At the ML-r²SCAN+rVV10 level, amorphous silicon boron oxynitride (Si0.59B0.41O0.568N0.818) (remark: a learned potential made the glass) shows a formation energy per atom (E_form) of -1.6 eV/atom.
At the ML-r2SCAN meta-GGA level, amorphous Co0.9Zr0.05Zn0.05 (remark: a learned potential made the glass) shows a formation energy per atom (E_form) of 0.1 eV/atom.